Machine-learning estimates, not calculations

At the ML-DFT-HSE06 level, F incorporated on the C sublattice next to interstitial C (F_{C}–Cᵢ) in 4H-SiC shows a binding energy Eb for EF at midgap (positive if bound) of 4.32 eV.

According to ML-predicted DFT-HSE06, Fe incorporated on the Hf sublattice next to a vacant Hf site (FeHf–VHf) in monoclinic HfO₂ (remark: shallow levels aren't counted) has a (−2/−3) triple acceptor level above the valence band of 2.25 eV.

At the estimated DFT-HSE06 level, Cu incorporated on the Ga sublattice next to Hf incorporated on the Ga sublattice (CuGa–HfGa) in GaN (remark: shallow levels aren't counted) shows a (+1/0) donor level below the conduction band of 2.95 eV.

According to ML-predicted DFT-HSE06, La incorporated on the Zr sublattice next to interstitial O (La_{Zr}–Oᵢ) in monoclinic ZrO₂ (remark: shallow levels aren't counted) has a (−1/−3) transition level above the valence band of 2.65 eV.

At the ML-predicted DFT-HSE06 level, As on O's site next to Ti on Al's site in alpha-Al2O3 in R-3c shows a binding energy Eb for EF at the VBM (positive if bound) of -1.6 eV.

According to ML-predicted DFT-HSE06, Fe incorporated on the La sublattice next to Sr incorporated on the La sublattice (FeLa–SrLa) in A-type La₂O₃ (remark: shallow levels aren't counted) has a (+2/+1) double donor level above the valence band of 0.46 eV.